Compound & Method & Remark & Result \\
\hline
amorphous Si55Al22Sc19Y4 oxynitride with 6% N & ML-r2SCAN & a learned potential made the glass & estimated energy gap including band tails 3.84 eV \\
amorphous As18Ge14Ga12Te44Se12 & ML-HSE06 & a learned potential made the glass & estimated E$_{g}$ excluding tail states 1.50 eV \\
amorphous Ge9Te91 & ML-HSE06 & a learned potential made the glass & estimated E$_{g}$ excluding tail states 1.16 eV \\
amorphous Si59Sr28Al13 oxynitride with 29% N & ML-HSE06 & a learned potential made the glass & estimated energy gap including band tails 4.29 eV \\
a-Ga$_{0.3}$Sb$_{0.2}$S$_{0.5}$ & ML-HSE06 & a learned potential made the glass & estimated E$_{g}$ excluding tail states 2.14 eV \\
a-Si$_{0.51}$Y$_{0.49}$O$_{1.13}$N$_{0.42}$ & ML-HSE06 & a learned potential made the glass & estimated energy gap including band tails 4.46 eV \\
a-SiO$_{2}$-Ta$_{2}$O$_{5}$-Sc$_{2}$O$_{3}$ (19 mol% Ta$_{2}$O$_{5}$ and 7.6 mol% Sc$_{2}$O$_{3}$, balance SiO$_{2}$) & ML-r2SCAN & a learned potential made the glass & estimated energy gap including band tails 3.99 eV \\
amorphous Si47Cu42Sc11 oxide & ML-HSE06 & a learned potential made the glass & estimated energy gap including band tails 4.64 eV \\
amorphous Si58Al42 oxynitride with 36% N & ML-HSE06 & a learned potential made the glass & estimated energy gap including band tails 4.48 eV \\
amorphous Y44Si37Ta19 oxynitride with 37% N & ML-r2SCAN & a learned potential made the glass & estimated energy gap including band tails 2.98 eV \\
a-La$_{2}$O$_{3}$-Al$_{2}$O$_{3}$-Ta$_{2}$O$_{5}$-SiO$_{2}$ (40.8 mol% Al$_{2}$O$_{3}$, 8.7 mol% Ta$_{2}$O$_{5}$ and 5.8 mol% SiO$_{2}$, balance La$_{2}$O$_{3}$) & ML-r2SCAN & a learned potential made the glass & estimated energy gap including band tails 4.19 eV \\
amorphous Al51Ta34As15 oxide & ML-r2SCAN & a learned potential made the glass & estimated energy gap including band tails 3.73 eV \\
amorphous Sb63Ta37 oxynitride with 40% N & ML-HSE06 & a learned potential made the glass & estimated energy gap including band tails 2.74 eV \\
a-Te$_{48}$Ge$_{36}$As$_{16}$ & ML-r2SCAN+D3 & a learned potential made the glass & estimated E$_{g}$ excluding tail states 0.97 eV \\
amorphous MgO-doped TeO$_{2}$ (14 mol% MgO) & ML-HSE06 & a learned potential made the glass & estimated energy gap including band tails 3.34 eV \\
amorphous Sr78As19Al3 oxide & ML-r2SCAN & a learned potential made the glass & estimated energy gap including band tails 3.10 eV \\